Estimates for ideal, clean interfaces

Compound	Method	Remark	Interfacial work of separation [J/m^2]
LiPd (101̄1) [P6̄m2] on Lu (101̄1) [P6₃/mmc]	ML-r2SCAN+rVV10	-	2.86
SrS (100) [Fm3̄m] on MnTiO₃ (0001) [R3̄]	ML-r2SCAN+rVV10	-	1.02
Si (111) [Fd3̄m] on BaO₂H₂ (001) [P2₁/c]	ML-r2SCAN+rVV10	-	1.21
Fdd2 Y3Ge5(010) on I4/mmm In(101)	ML-r2SCAN+rVV10	-	1.26
PbTe (100) [Fm3̄m] on Ca₃PN (100) [Pm3̄m]	ML-r2SCAN+rVV10	-	1.08
film of Zr (0001) on B-terminated TaB₂ (0001)	ML-r2SCAN+rVV10	this method has passed no lab check, and failed one on pairs that react	6.55
Pt₂Si (101) [I4/mmm] on Ru (0001) [P6₃/mmc]	ML-r2SCAN+rVV10	-	3.49
V₈N (100) [P4₂/mnm] on Zr₂InN (0001) [P6₃/mmc]	ML-r2SCAN+rVV10	-	4.46
NdGa₂ (0001) [P6/mmm] on Ti₃Al (101̄0) [P6₃/mmc]	ML-r2SCAN+rVV10	-	3.32
R-3c Al2O3(0001) on Pnma TlAgTe(100)	ML-r2SCAN+rVV10	-	1.06
P4/mbm Ta3B2(110) on Immm V3B4(001)	ML-r2SCAN+rVV10	-	5.19
Nb₅Se₄ (110) [I4/m] on RhSi (110) [P2₁3]	ML-r2SCAN+rVV10	-	1.33
B₁₃C₂ (0001) [R3̄m] on B₆O (011̄2) [R3̄m]	ML-r2SCAN+rVV10	this method failed a lab check: work of separation	5.13
WN (101̄2) [P6̄m2] on TiAlN₂ (001) [P4/mmm] [rock salt (100)]	ML-r2SCAN+rVV10	-	4.35
HoHg (110) [Pm3̄m] on RbTbSe₂ (101̄4) [R3̄m]	ML-r2SCAN+rVV10	this method failed a lab check: work of separation	1.04
BaNb₄O₆ (001) [P4/mmm] on BaTiO₃ (100) [P4mm]	ML-r2SCAN+rVV10	this method failed a lab check: work of separation	2.95
TaGe₂ (101̄0) [P6₂22] on Ga₂AsP (100) [P4̄m2] [zincblende (110)]	ML-r2SCAN+rVV10	this method failed a lab check: work of separation	1.64
Fm-3m SrCl2(111) on I4/mmm Th2N2Te(102)	ML-r2SCAN+rVV10	-	0.35
P42/mnm IrO2(101) on R-3m Ti8C5(0001)	ML-r2SCAN+rVV10	-	6.6
Ta (111) [Im3̄m] on GaPO₄ (0001) [P3₁21]	ML-r2SCAN+rVV10	this method failed a lab check: work of separation	3.6
Mo₅Si₃ (110) [I4/mcm] on ScPt₃ (111) [Pm3̄m]	ML-r2SCAN+rVV10	-	4.08
Sc₅Si₃ (0001) [P6₃/mcm] on PtIn₂ (111) [Fm3̄m]	ML-r2SCAN+rVV10	-	2.81
I41/amd YVO4(100) on R-3m KNdS2(0001)	ML-r2SCAN+rVV10	-	0.36
In (001) [I4/mmm] on Sc₃InN (110) [Pm3̄m]	ML-r2SCAN+rVV10	-	1.78